These notes report only estimates from a machine-learned model of what the named methods would give, not calculations or measurements. Some random noise has been added.

Modelling one Au atom in an interstitial position with an interstitial Zn atom as its nearest neighbour in tetragonal SrTiO3 with ML-HSE06, one finds that the pair binding energy (neutral charge states, negative if unbound) is 2.2 eV.
With ML-HSE06, the pair binding energy (neutral charge states, negative if unbound) for O occupying one Sb site directly beside Pd at an interstitial site in GaSb (F-43m) is 1.18 eV.
Entry for the first-neighbour pair formed by the Zn_i defect and Cu on the Ga sublattice in GaSb (F-43m): ML-HSE06 neutral-state binding energy = about 1.6 eV.
When a single B interstitial directly beside Cu on the Mg sublattice in rock-salt MgO (remark: all defects neutral) is treated with ML-HSE06, the defect-defect binding energy is about 5.8 eV.
For the first-neighbour pair formed by As at a site normally held by O and a single Sb atom replacing Si in Si2N2O (Cmc21) (remark: all defects neutral), the ML-HSE06 pair binding energy is 4.9 eV.
What does ML-HSE06 give for the pair binding energy (energy of the isolated neutral defects minus that of the neutral pair) of the first-neighbour pair formed by interstitial S and the Li_Ge substitutional defect in rutile GeO2? about 6.70 eV.
We report the ML-HSE06 neutral complex binding energy for one Ca atom in place of a host B atom directly beside the Nb_i defect in bulk hexagonal BN as 6.14 eV.
Based on ML-HSE06, the neutral complex binding energy for the nearest-neighbour pair of the Ni-on-W substitution and La at a site normally held by W in monolayer WSe2 is estimated at about 1.2 eV.
The pair stabilization energy (energy saved by combining two neutral defects into a neutral complex) for interstitial O and B substituting for Hf on neighbouring sites in HfSiO4, according to ML-HSE06, is 1.5 eV.
Note that the ML-HSE06 association energy (energy released on pairing, with all species neutral) for crystalline InGaZnO4, with Ga and Zn ordered in rows with a single In vacancy sitting right next to one Ti atom in place of a host Zn atom is 4.20 eV.
For a system consisting of interstitial Nb next to the V_O defect in Cu2O, the ML-HSE06 pair stabilization energy (energy saved by combining two neutral defects into a neutral complex) is about 0.87 eV.
Turning to one Sr atom in place of a host La atom and a single W interstitial in adjacent positions in the rhombohedral LaAlO3 lattice, the ML-HSE06 association energy (energy released on pairing, with all species neutral) amounts to about 4.1 eV.
The defect-defect binding energy obtained with ML-HSE06 for zinc-blende ZnSe with Bi at a site normally held by Se sitting right next to Bi occupying one Se site (remark: all defects neutral) is 0.5 eV.
